README: all listed values are machine-learned estimates of what the stated method would give and should not be cited as calculations or measurements. Some random noise has been added.

The short answer is that the estimated HSE06 neutral-pair binding energy (positive when the pair is more stable than its separate neutral parts) for the first-neighbour pair formed by Ti on the B sublattice and an extra Mn atom between lattice sites in bulk hexagonal BN is 1.2 eV.
As for N on the O sublattice and interstitial Cu in adjacent positions in the β-Ga2O3 lattice, the pair binding energy (energy of the isolated neutral defects minus that of the neutral pair) with estimated HSE06 comes out at 3.02 eV.
Estimated HSE06 predicts the binding energy (separated minus paired, all defects neutral) for the Au interstitial with the Au-on-Al substitution as its nearest neighbour in θ-Al2O3 to be 1.99 eV.
The estimated HSE06 number for the pair binding energy (energy of the isolated neutral defects minus that of the neutral pair) of Mg substituting for Al with the Hf_i defect as its nearest neighbour in AlN (P63mc) is 5.4 eV.
What does estimated HSE06 give for the neutral complex binding energy of a complex of substitutional Sr on the Si site and N substituting for O at nearest-neighbour separation in ZrSiO4 (I41/amd)? 2.1 eV.
For reference, the estimated HSE06 neutral-pair binding energy for a pair of adjacent defects in cubic BN comprising the S_i defect and As on the N sublattice is about 2.17 eV.
For Fe occupying one La site and an interstitial Co atom in adjacent positions in the rhombohedral LaAlO3 lattice, estimated HSE06 gives the pairing energy (isolated neutral defects minus neutral pair, positive if bound) as 2.8 eV.
